Estimates only: a machine-learned model predicted what each named method would give, and no value below is a calculation or measurement. Some random noise has been added.

With the ML-estimated hybrid DFT (HSE06) functional, the interstitial trapping energy (energy before capture minus energy after, neutral charge states throughout) for the complex formed when interstitial Ru joins a monovacancy with one In substituted in its first shell in Ge works out to about 2.8 eV.
Method: ML-estimated hybrid DFT (HSE06); property: association energy for neutral defects (energy cost of separating the pair); structure: Y on Ge's site next to interstitial N in diamond-cubic Ge (Fd-3m); value: 2.5 eV.
In ML-estimated DFT (r2SCAN), the segregation energy (final minus initial energy as the dopant leaves the semiconductor interior for the best interface site) associated with the Co_i defect located at the Si(001)/PtZn boundary (remark: an idealized interface) is -1.8 eV.
For the impurity-modified work of separation for the Ru(0001)-on-TaN(10-10) (tungsten carbide type) interface carrying 7.1e14 O atoms per square centimetre (remark: not checked against measurements), the ML-estimated DFT (r2SCAN) value is about 0.63 J/m2.
